Estimated by a model fitted to DFT

1. ZB GaAs, Se_As-Li_i pair: ML-HSE06 (remark: shallow levels aren't counted) transition level for +2/0 relative to the VBM 1.2 eV
2. polar orthorhombic HfO2, Ni atom at an interstitial site carrying total charge +1: ML-estimated r2SCAN diffusion barrier 1.68 eV
3. bixbyite In2O3 [Ia-3], Hf_In-Na_i complex: ML-predicted HSE06 binding energy of the neutral pair -0.32 eV
4. zinc-blende GaP, Se on P's site next to Si on Ga's site: estimated HSE06 binding energy of the pair in charge state +2 -0.62 eV